| compound | symmetry | method | result |
|---|---|---|---|
| RbLiSi10O21 | #1 | ML-r2SCAN+rVV10 and r2SCAN | ΣI_IR 23238 km/mol |
| NaInAs2O7 | #4 | ML-HSE06 hybrid DFT | clamped-ion polarisability 13.8 Å³ per formula unit |
| CaScNb2P5 | #123 | ML-r2SCAN meta-GGA | density of states at the Fermi level 0.308 per eV per atom |
| PdMnF6 | #166 | ML-r2SCAN shifted to the HSE06 gap | long-wavelength birefringence 0.245 |